Learned estimates of DFT results for possibly hypothetical materials (not calculations):

ML-r2SCAN run on Nb3AlFe2C2 [No. 44] finished: bulk modulus = 192 GPa
ML-PBEsol run on Al4Fe9Pt3N5 [No. 187] finished: electron-phonon resistivity at 300 K = 83 μΩ-cm